Properties predicted by machine learning for real and hypothetical materials.

- ScNi2 on a β-Ga2O3(001) substrate: ML-DFT-r2SCAN interface energy -2.00 J/m²
- PdMn on a-Al2O3: ML-DFT-r2SCAN (remark: a learned potential made the glass) unrelaxed work of separation 1.17 J/m²